Rough figures, taken from calculations and perturbed at random

silicon, Fᵢ-Te_Si complex | approximate HSE06 | pairing energy (neutral defects, energy cost of separating the pair) 1.78 eV
gallium(III) nitride, Si_Ga-O_N complex | approximate HSE06 | transition level (2+/0) below E_c 0.06 eV
alpha-Al2O3 (space group R-3c), C on O's site next to F on O's site | approximate HSE06 | pairing energy ((C_O–F_O) (q = +2) from C_O (q = +1) + F_O (q = +1), energy cost of separating the pair) -0.65 eV
low quartz (silicon dioxide), Sn_Si-Al_Si complex | approximate HSE06 | pairing energy ((Al_Si–Sn_Si) (q = 0) from Al_Si (q = 0) + Sn_Si (q = 0), energy cost of separating the pair) 0.13 eV
fluorite-type nickel disilicide, Ta–vacancy pair moving on the Ni sublattice | approximate r²SCAN (remark: In r2SCAN the search met a form with two or more host atoms on other elements' sites, 1.7 eV under the path's top) | E_mig for 3D diffusion 2.27 eV
aluminum nitride, Zr_Al-Ga_Al complex | approximate HSE06 | donor level (+/0) above E_v 4.54 eV
elemental silver, Ta–vacancy pair moving on the Ag sublattice | approximate r²SCAN (remark: The lowest form has the vacancy as far from the guest as the definition allows, so they may repel, and be kept together only by the definition) | E_mig for 3D diffusion 1.27 eV
2H-tungsten diselenide (space group P6₃/mmc), N_Se-Cl_Se complex | approximate HSE06 | pairing energy (neutral defects, energy cost of separating the pair) 1.35 eV
metallic rhodium, W–vacancy pair moving on the Rh sublattice | approximate r²SCAN | E_mig for 3D diffusion 2.4 eV
zinc-blende SiGe (space group F-43m), vacancy of Ge next to a vacancy of Ge, an ordered alloy | approximate HSE06 (remark: v_Ge–v_Ge(0) can rearrange into a lower defect; v_Ge(0) can rearrange into a lower defect) | pairing energy (p-type limit, E_F = E_v, energy cost of separating the pair) 1.79 eV
h-boron nitride, v_N-v_B complex | approximate HSE06 (remark: the host may rearrange around v_B–v_N(-2)) | double acceptor level (−/2−) below E_c 1.06 eV
monoclinic gallia, F_O-F_O complex | approximate HSE06 | pairing energy ((F_O–F_O) (q = +2) from F_O (q = +1) + F_O (q = +1), energy cost of separating the pair) -0.31 eV
baddeleyite (zirconium oxide), Ti_Zr-N_O complex | approximate HSE06 (remark: N_O–Ti_Zr(+7) may not be converged; N_O–Ti_Zr(+5) may not be converged) | transition level (7+/5+) below E_c 4.29 eV
tungstenite (tungsten disulphide) (space group P6₃/mmc), N_S-N_S complex | approximate HSE06 | pairing energy ((N_S–N_S) (q = 0) from N_S (q = 0) + N_S (q = 0), energy cost of separating the pair) 0.04 eV
rutile germanium oxide, Tiᵢ diffusion, q=+2 | approximate HSE06 (remark: At the highest saddle the closed shell isn't the lowest electronic state) | migration barrier along [0 0 1] 1.93 eV
gallium(III) arsenide, N–vacancy pair moving on the As sublattice, q=+1 | approximate HSE06 | E_mig for 3D diffusion 2.77 eV
gold, Bᵢ diffusion | approximate r²SCAN | E_mig for 3D diffusion 0.77 eV
carbon (space group Fd3̄m), S_C-P_C complex | approximate HSE06 | pairing energy ((P_C–S_C) (q = -1) from P_C (q = 0) + S_C (q = -1), energy cost of separating the pair) 2.4 eV
2H-molybdenum(IV) sulfide, Se_S-N_S complex | approximate HSE06 (remark: N_S–Se_S(-1) has its parts in two layers) | pairing energy ((N_S–Se_S) (q = -1) from N_S (q = -1) + Se_S (q = 0), energy cost of separating the pair) 0.17 eV
monoclinic HfO2 (space group P21/c), Ca on Hf's site next to interstitial Cu | approximate HSE06 | donor level (+/0) above E_v 1.59 eV
ordered Hf₀.₅Zr₀.₅O₂ (space group Pc), Hᵢ-Mg_Hf complex, an ordered alloy | approximate HSE06 (remark: the host may rearrange around Mg_Hf–H_i(+2); a lower state of Mg_Hf–H_i(+2) may be missing; the host may rearrange around Mg_Hf(+1); a lower state of Mg_Hf(+1) may be missing) | pairing energy ((Mg_Hf–Hᵢ) (q = +2) from Mg_Hf (q = +1) + Hᵢ (q = +1), energy cost of separating the pair) 0.8 eV
4H-silicon carbide (space group P6₃mc), P_Si-Ge_Si complex | approximate HSE06 | pairing energy (neutral defects, energy cost of separating the pair) 0.22 eV
hexagonal lanthanum(III) oxide (space group P3̄m1), v_O-Ge_La complex | approximate HSE06 | pairing energy ((Ge_La–v_O) (q = +1) from Ge_La (q = -1) + v_O (q = +2), energy cost of separating the pair) 1.15 eV
IGZO (space group P2/m), Fᵢ-W_In complex, an ordered alloy | approximate HSE06 | double donor level (2+/+) above E_v 2.1 eV